These calculated values have been blurred a little, so none is exact

approximate HSE06 predicts that Ga on Si's site next to P on Si's site in 4H-SiC has a binding energy (positive if they attract) (Fermi level at mid-gap) of 0.22 eV. approximate HSE06 gives a nearest-neighbor pair of a F interstitial and substitutional Hf on the In sublattice in bixbyite In2O3 (remark: Hf_In–F_i can rearrange into a lower defect; F_i can rearrange into a lower defect) a binding energy for E_F pinned at mid-gap of 0.74 eV. approximate HSE06 gives Ge on the Si site next to a vacancy on the N site in β-Si3N4 (space group P63/m) a complex binding energy, Ge_Si(0) + v_N(-2) → Ge_Si–v_N(-2) of 1.4 eV. approximate HSE06 predicts that one Si atom in place of a host Al atom next to the Zr-on-Al substitution in α-Al2O3 (remark: some electrons of Si_Al–Zr_Al(-3) may be the host's own; some electrons of Si_Al(-2) may be the host's own) has a complex binding energy for total charge -3 of 1.98 eV. approximate HSE06 gives a complex of W in place of one In atom and an extra, interstitial H atom in crystalline InGaZnO4, with Ga and Zn ordered in rows a stabilization energy of the pair in W_In(+2) + H_i(+1) → W_In–H_i(+3) of -0.54 eV. approximate HSE06 gives the C_B substitutional defect and Si on the B sublattice on neighbouring sites in cubic BN a binding energy associated with C_B(-1) + Si_B(+1) → C_B–Si_B(0) of 1.8 eV. approximate HSE06 predicts that the Mg-on-Zr substitution immediately neighbouring one Mg atom in place of a host Zr atom in monoclinic ZrO2 has a pair binding energy (Mg_Zr(-2) + Mg_Zr(-2) → Mg_Zr–Mg_Zr(-4)) of -0.5 eV. approximate HSE06 predicts that a complex of S occupying one O site and the Mg_Ga substitutional defect at nearest-neighbour separation in β-Ga2O3 (space group C2/m) (remark: Mg_Ga–S_O(+5) has rearranged away from the named sites; Mg_Ga–S_O(+5) may not be converged; S_O(+4) may not be converged; the host may rearrange around S_O(+4)) has a binding energy with the Fermi level at the host's own trapped hole's level of 3.32 eV.